Surrogate-model predictions

surrogate HSE06 gives a complex of a chlorine interstitial defect and a vanadium interstitial defect in beta-Ga₂O₃ (C2/m) a binding energy (positive if they attract) (between neutral defects) of 1.36 eV.
ML-estimated HSE06 predicts that Fe on Hf's site next to La on Zr's site in Hf0.5Zr0.5O2 in hafnia's polar orthorhombic form, with Hf and Zr in alternate (001) planes (remark: shallow levels aren't counted) has a (+1/0) level measured from the valence band maximum of 0.75 eV.
estimated HSE06 gives Sn on Ga's site next to Y on Ga's site in crystalline InGaZnO4, with Ga and Zn ordered in rows a binding energy (positive if they attract) (between neutral defects) of 0.03 eV.
ML-HSE06 predicts that a complex of a vacancy on the gallium site and a nitrogen interstitial in wurtzite GaN (P63mc) has a neutral binding energy of 4.8 eV.
surrogate HSE06 gives Lu occupying one Hf site immediately neighbouring Br on the O sublattice in monoclinic HfO2 a binding energy (attraction positive) for Br_O(+1) + Lu_Hf(-1) → Br_O–Lu_Hf(0) of 0.48 eV.
ML-HSE06 predicts that the nearest-neighbour configuration of interstitial Y and a single Ta atom replacing Y in cubic Y2O3 (Ia-3) has an energy released by the reaction Ta_Y(+2) + Y_i(+3) → Ta_Y–Y_i(+5) of -1.23 eV.
ML-predicted HSE06 predicts that a complex of palladium replacing a silicon atom and a sulfur atom occupying a carbon site in 3C-SiC has a binding energy for all-neutral constituents of 4.14 eV.
ML-HSE06 gives a vacancy of Ce next to interstitial Na in ceria (CeO2) (Fm-3m) an energy released by the reaction v_Ce(-4) + Na_i(+1) → v_Ce–Na_i(-3) of 2.06 eV.
ML-predicted r2SCAN gives mobile interstitial Fe in the 0 charge state in SiO2 (P3221) (α-quartz) a migration enthalpy of 0.3 eV.
ML-estimated HSE06 gives Se on interstitial sites [+2] in GeO2 (α-quartz) a kinetic barrier to long-range diffusion of 1.09 eV.
ML-HSE06 gives the F_i defect next to Mo on the C sublattice in diamond a pair binding energy at total charge -1 of 1.17 eV.
ML-estimated r2SCAN gives interstitial vanadium diffusion in SnO (P4/nmm, No. 129) (tetragonal, 2+ charge state) a migration barrier of 0.98 eV.
estimated HSE06 gives the first-neighbour pair formed by S occupying one O site and Al occupying one La site in hexagonal La2O3 (remark: shallow levels aren't counted) a +4/+2 ionization level above the VBM of 1.77 eV.
ML-HSE06 gives W on the In site next to a Mn interstitial in zinc-blende InP a binding energy (positive if they attract) (W_In(+2) + Mn_i(+1) → W_In–Mn_i(+3)) of -0.2 eV.
ML-predicted HSE06 predicts that a complex of B in place of one Al atom and a Ta_Al substitution in wurtzite AlN has a binding energy (positive if they attract) (B_Al(0) + Ta_Al(-1) → B_Al–Ta_Al(-1)) of 0.73 eV.
surrogate r2SCAN gives interstitial germanium diffusion in GaSb (F-43m) (zinc-blende, charge +2) a hopping barrier for long-range diffusion of 0.99 eV.
surrogate HSE06 gives the Hf_Zn-Na_i complex in wurtzite ZnO a binding energy (positive if they attract) (Fermi level at the conduction band's bottom) of -0.96 eV.
surrogate HSE06 gives the Se_S-Zn_Mo pair in bulk 2H-MoS2 a fixed-charge binding energy for Se_S(0) + Zn_Mo(0) → Se_S–Zn_Mo(0) of 0.19 eV.
ML-predicted HSE06 gives the nearest-neighbour pair of substitutional F on the O site and the Mn interstitial in orthorhombic Si2N2O a binding energy (positive if they attract) (F_O(+1) + Mn_i(0) → F_O–Mn_i(+1)) of 1.23 eV.
ML-estimated HSE06 gives Be on Ge's site next to interstitial H in SiGe, ordered as zinc blende (the real alloy is random) a binding energy (positive if they attract) (between neutral defects) of 2.08 eV.
surrogate HSE06 predicts that Ag on In's site next to Be on In's site in bixbyite In2O3 (Ia-3) (remark: shallow levels aren't counted) has a CBM-referenced depth of ε(+1/0) of 1.75 eV.
surrogate r2SCAN gives Re_Al–V_Al pair carrying total charge +1 in Al2O3 (θ-phase) a migration barrier of 3.13 eV.
ML-r2SCAN gives Mn migration by the interstitial mechanism in HfSiO4 (I41/amd) (zircon-type, charge 0) a migration enthalpy of 0.61 eV.
ML-HSE06 predicts that Cu on Al's site next to Ga on Al's site in B3 AlAs has a pair binding energy (Cu_Al(-2) + Ga_Al(0) → Cu_Al–Ga_Al(-2)) of -0.02 eV.